hafnium zirconium germanide Hf₂Zr₃Ge₅ (R3̄m); ML-r²SCAN; bulk modulus 121 GPa
Ba4In3Ag4BO12 (P4/mmm); ML-r²SCAN; bulk modulus 98 GPa
C₂₈H₂₈O₂P₂ (P1̄); ML-r²SCAN; bulk modulus 9.6 GPa
KY₃FeMo₃O₁₄ (R3̄m); ML-r²SCAN+U; bulk modulus 148 GPa